formula; functional; remark; result
Sr0.5Pb0.5Ti0.75Ge0.25O3/BiAl0.5Sc0.5O3 heterojunction, pseudomorphic on Sr0.5Pb0.5Hf0.25Ti0.75O3(001); an ML model of a dielectric-dependent hybrid + spin-orbit coupling; this method failed a lab check; CBO (BiAl0.5Sc0.5O3 relative to Sr0.5Pb0.5Ti0.75Ge0.25O3) 0.41 eV
SrHfO3/AgNbO3 heterojunction, pseudomorphic on BaSn0.5Ti0.5O3(001); an ML model of a dielectric-dependent hybrid + spin-orbit coupling; this method failed a lab check; CBO (AgNbO3 relative to SrHfO3) -2.92 eV
KSbO3/Ba0.5Sr0.5Zr0.75Sn0.25O3 on NdGaO3(001); an ML model of a dielectric-dependent hybrid + spin-orbit coupling; this method failed a lab check; CBO (Ba0.5Sr0.5Zr0.75Sn0.25O3 relative to KSbO3) 3.95 eV
β-Al0.75Ga1.25O3/β-Al1.5In0.25Ga0.25O3 heterojunction, pseudomorphic on β-Al1.25In0.25Ga0.5O3(001); an ML model of a dielectric-dependent hybrid + spin-orbit coupling; this method failed a lab check; CBO (β-Al1.5In0.25Ga0.25O3 relative to β-Al0.75Ga1.25O3) 0.22 eV
β-Al1.5Ga0.5O3/β-Al0.75In0.5Ga0.75O3 heterojunction, pseudomorphic on β-AlGaO3(−201); an ML model of a dielectric-dependent hybrid + spin-orbit coupling; this method failed a lab check; CBO (β-Al0.75In0.5Ga0.75O3 relative to β-Al1.5Ga0.5O3) -1.20 eV
Sr0.5Pb0.5ZrO3/La0.5Y0.5Al0.5Lu0.5O3 heterojunction, pseudomorphic on YInO3(001); an ML model of a dielectric-dependent hybrid + spin-orbit coupling; this method failed a lab check; CBO (La0.5Y0.5Al0.5Lu0.5O3 relative to Sr0.5Pb0.5ZrO3) 1.95 eV
β-Al0.75In0.25GaO3/β-Al1.25In0.5Ga0.25O3 heterojunction, pseudomorphic on β-Ga2O3(010); an ML model of a dielectric-dependent hybrid + spin-orbit coupling; this method failed a lab check; CBO (β-Al1.25In0.5Ga0.25O3 relative to β-Al0.75In0.25GaO3) -0.12 eV
SrSn0.75Ge0.25O3/LaScO3 heterojunction, pseudomorphic on SrTiO3(001); an ML model of a dielectric-dependent hybrid + spin-orbit coupling; this method failed a lab check; CBO (LaScO3 relative to SrSn0.75Ge0.25O3) 2.71 eV